* orthorhombic Mn₃SiSe₅ (P222₁): ML-r²SCAN hole mass 2.41 m_e